Approximate values: calculated results with some random noise added.

Q: What is the approximate hybrid DFT (HSE06) binding energy E$_b$ for Fermi energy at the conduction band edge (isolated defects minus complex) for the F-Ge pair ($\mathrm{F_{i}}$–$\mathrm{Ge_{Zr}}$) in monoclinic ZrO$_2$ (P2$_1$/c, no. 14) (remark: Ge_Zr–F_i can rearrange into a lower defect; F_i can rearrange into a lower defect)? A: about 0.1 eV.
This section concerns an oxygen divacancy ($\mathrm{V_{O}}$–$\mathrm{V_{O}}$) in zircon (ZrSiO$_4$), whose binding energy E$_b$ for $\mathrm{V_{O}}$′ + $\mathrm{V_{O}}$′ ⇌ ($\mathrm{V_{O}}$-$\mathrm{V_{O}}$)′′ (isolated defects minus complex) in approximate hybrid DFT (HSE06) is about 0.03 eV.
The binding energy E$_b$ for $\mathrm{Hf_{Si}}^{×}$ + $\mathrm{Si_{N}}^{•}$ ⇌ ($\mathrm{Hf_{Si}}$-$\mathrm{Si_{N}}$)$^{•}$ (isolated defects minus complex) obtained with approximate hybrid DFT (HSE06) for the Si-Hf pair ($\mathrm{Si_{N}}$–$\mathrm{Hf_{Si}}$) in β-Si$_3$N$_4$ is 0.21 eV.
Density functional theory with approximate DFT (r2SCAN) puts the binding energy E$_b$ for $\mathrm{Ba_{Hf}}$′′ + $\mathrm{W_{Hf}}^{×}$ ⇌ ($\mathrm{Ba_{Hf}}$-$\mathrm{W_{Hf}}$)′′ (isolated defects minus complex) for the W-Ba pair ($\mathrm{W_{Hf}}$–$\mathrm{Ba_{Hf}}$) in monoclinic HfO$_2$ (P2$_1$/c, no. 14) at about 0.1 eV.
For the S-S pair ($\mathrm{S_{As}}$–$\mathrm{S_{As}}$) in CuAu-I ordered GaInAs$_2$ (ordered alloy), the binding energy E$_b$ for Fermi energy at mid-gap (isolated defects minus complex) expected from approximate hybrid DFT (HSE06) is -0.42 eV.
Property: binding energy E$_b$ for $\mathrm{Al_{Sn}}^{×}$ + $\mathrm{N_{O}}^{••••}$ ⇌ ($\mathrm{Al_{Sn}}$-$\mathrm{N_{O}}$)$^{••••}$ (isolated defects minus complex); system: the N-Al pair ($\mathrm{N_{O}}$–$\mathrm{Al_{Sn}}$) in rutile SnO$_2$ (remark: N_O(+4) may not be converged; the host may rearrange around N_O(+4)); approximate hybrid DFT (HSE06) value: 4.7 eV.
The approximate hybrid DFT (HSE06) number for the binding energy E$_b$ for Fermi energy at the conduction band edge (isolated defects minus complex) of Na on Cu's site next to a vacancy of Cu in Cu2O (Pn-3m) is about 1.03 eV.
